{"formula": "Ce3ScSn3GeS10", "sg": "P212121", "case": "temperature: 300", "xc": "ML-r²SCAN+rVV10", "directionally averaged lattice thermal conductivity κ_l at 300 K for a monoisotopic composition (Peierls–Boltzmann equation, r2SCAN) [W/m-K]": 0.68}
{"formula": "SrCa7Cd8Sb8F8", "sg": "C2/c", "case": "at T = 300 K", "xc": "ML-r²SCAN+rVV10", "phonon thermal conductivity of the isotopically pure crystal [W/m-K]": 1.02}
{"formula": "SrYGaTe4", "sg": "P2/m", "case": "at T = 300 K", "xc": "ML-r²SCAN+rVV10", "phonon thermal conductivity of the isotopically pure crystal [W/m-K]": 1.99}
{"formula": "GaMo2VO6", "sg": "R3", "case": "at 300 K", "xc": "ML-r²SCAN+U", "phonon thermal conductivity of the isotopically pure crystal [W/m-K]": 11.1}